Rough figures, taken from calculations and perturbed at random

{"compound": "bixbyite indium oxide", "space_group": "Ia-3", "system": "Ti_In–Zn_In pair", "method": "approximate HSE06", "remark": "the host may rearrange around Ti_In–Zn_In(+2); the host may rearrange around Zn_In(+1)", "association energy (energy cost of separating the pair) for Ti_In^• + Zn_In^• → (Ti_In-Zn_In)^•• [eV]": 0.08}
{"compound": "germanium dioxide", "space_group": "P4_2/mnm", "system": "migration of the F_O–V_O pair, rutile, charge state +3", "method": "approximate HSE06", "remark": "The guest and the vacancy have formal charges of one sign, so they may repel, and be kept together only by the definition", "migration energy barrier along the [0 0 1] direction [eV]": 1.69}
{"compound": "theta-alumina", "system": "F_O–N_O pair", "method": "approximate HSE06", "association energy (energy cost of separating the pair) for Fermi energy at the valence band edge [eV]": -1.28}
{"compound": "wurtzite gallium nitride", "space_group": "P6_3mc", "system": "C_N–Li_Ga pair", "method": "approximate HSE06", "remark": "C_N–Li_Ga(+5) can rearrange into a lower defect; C_N–Li_Ga(+5) may not be converged; C_N–Li_Ga(+3) can rearrange into a lower defect; C_N–Li_Ga can rearrange into a lower defect", "(5+/3+) thermodynamic transition level above the valence band edge [eV]": 0.42}